Approximate values from a learned model for materials that may not exist:

Compound & Symmetry & Functional & Result \\
\hline
Al$_{3}$SnGeSb$_{3}$ & #160 & ML-r2SCAN+rVV10 shifted to the HSE06 gap & refractive index n in the crystallographic c direction at λ = 589 nm 4.50 \\
Ca3BeGe5 & Amm2 & ML-r²SCAN & density of states at the Fermi energy 0.309 per eV per atom \\